Surrogate-model predictions:

We ran ML-r2SCAN+rVV10 on amorphous Fe71Ca29 oxynitride with 50% N (remark: a learned potential made the glass) and found that its per-atom formation energy is -1.3 eV atom⁻¹.
When amorphous S67Ti33 oxide is calculated with an ML model of a learned potential, the density is 3.3 g/cm3.
We ran ML-HSE06 on GdEuGaFeO6 [P21] (remark: without LO-TO splitting) and found that its maximum zone-center phonon frequency (no LO-TO splitting) is 698 1/cm.
When the InxGa1−xAs (x = 0.25)/AlxGa1−xSb (x = 0.5) interface, pseudomorphic on InAs(001) is calculated with ML-HSE06 with spin–orbit coupling (remark: this method failed a lab check), the Ev(first layer) - Ev(second layer) is -0.1 eV.
We ran ML-r2SCAN+U on Ga2Cr2O7 [C2/m] and found that its G is 63 GPa.
We ran ML-r2SCAN on Ir15Mo7V3Ti4Ta [Fmmm, no. 69] and found that its predicted VBM–CBM gap is 0.0 eV.
When the InP/InxGa1−xAs (x = 0.4375) interface, pseudomorphic on InSb(110) is calculated with ML-HSE06 with spin–orbit coupling (remark: this method failed a lab check), the Ec(second layer) - Ec(first layer) is -0.4 eV.
When the Rh (001)/MnP-type NiSi (111) interface is calculated with ML-r2SCAN+rVV10 (remark: this method failed a lab check), the work of separation W_sep is 4.8 J/m2.
We ran ML-r2SCAN+rVV10 with HSE06 band edges on R-3m PtCoO2(01-12) on F-43m ZnS(110) (remark: this method failed a lab check) and found that its n-type barrier height is 1.7 eV.
When a FeRh (100)/Ir (110) junction is calculated with ML-r2SCAN+rVV10 (remark: this method failed a lab check), the work of separation W_sep is 5.4 J/m2.
We ran ML-r2SCAN on ZrHg4TeS3 [P21/m] (remark: without LO-TO splitting) and found that its maximum zone-center phonon frequency (no LO-TO splitting) is 345 1/cm.
When C4H4Br2O2 [Pbca, no. 61] is calculated with ML-r2SCAN+rVV10, the me* is 4 m₀.
When the IrTe2/1L PdS2 junction is calculated with ML-r2SCAN+rVV10 with HSE06 band edges (remark: this method failed a lab check), the n-type barrier height is 0.9 eV.
We ran ML-r2SCAN on Pd4AgGa2Sc6 [P-42m, no. 111] and found that its bulk modulus K is 107 GPa.
We ran ML-r2SCAN on NbUCsO6 [Imma, no. 74] and found that its me* is 24 m₀.
We ran an ML model of a learned potential on Si30.3Y8.5O36.7N24.5 glass and found that its density is 3.3 g/cm3.